## manganese iridium boride (Mn2Ir6B) (space group Fm-3m, cubic), (110) facet
ML-DFT (PBEsol) results
WF: 5.00 eV